These calculated values have been blurred a little, so none is exact

According to approximate HSE06, the N_O-V_Sc pair in bixbyite Sc2O3 has a binding energy at E_F = mid-gap of 0.93 eV. According to approximate HSE06, B on Ge's site next to In on Ge's site in diamond-cubic Ge has a binding energy of the neutral pair of -0.42 eV. At the approximate HSE06 level, a complex of substitutional Zn on the Al sublattice and a V_Al vacancy in wurtzite AlN (remark: Zn_Al–v_Al can rearrange into a lower defect; v_Al can rearrange into a lower defect) shows a defect-pair binding energy for Zn_Al(-1) + v_Al(-2) → Zn_Al–v_Al(-3) of -0.91 eV. At the approximate HSE06 level, a complex of W substituting for Hf and a single C atom replacing O at nearest-neighbour separation in HfZrO4 [Pc] (an ordered alloy) shows a charge-conserving binding energy for C_O(-2) + W_Hf(0) → C_O–W_Hf(-2) of 0.5 eV. At the approximate HSE06 level, the nearest-neighbour pair of a single F atom replacing O and one F atom in place of a host O atom in sinoite (Si2N2O) shows a binding energy (positive if they attract) (Fermi level at mid-gap) of -0.19 eV. According to approximate HSE06, the nearest-neighbour pair of the Na-on-Cd substitution and Na substituting for Cd in zinc-blende CdTe [F-43m] (remark: a lower state of Na_Cd–Na_Cd(0) may be missing) has a binding energy, neutral complex from neutral partners of 1.11 eV. At the approximate HSE06 level, C in place of one O atom paired with a vacancy on the O site in α-Al2O3 shows a defect-pair binding energy for C_O(0) + v_O(+2) → C_O–v_O(+2) of 0.92 eV. According to approximate HSE06, the first-neighbour pair formed by Sn at a site normally held by Hf and the W_Hf substitutional defect in monoclinic HfO2 [P21/c] has a binding energy (positive if they attract) (between neutral defects) of 0.47 eV. At the approximate HSE06 level, the C_As-V_As complex in B3 AlAs shows a pair binding energy (C_As(-1) + v_As(+1) → C_As–v_As(0)) of 0.37 eV. At the approximate HSE06 level, Hf at a Ga site next to the O vacancy in β-Ga2O3 shows a binding energy (Fermi level at the conduction band's bottom) of -0.18 eV. According to approximate HSE06, Si substituting for Ga next to the N-on-As substitution in zinc-blende GaAs [F-43m] has a binding energy for E_F pinned at the valence band's top of -0.17 eV. At the approximate HSE06 level, one Y atom in place of a host Zr atom and a vacant O site side by side in zircon, ZrSiO4 shows a neutral binding energy of 3.01 eV.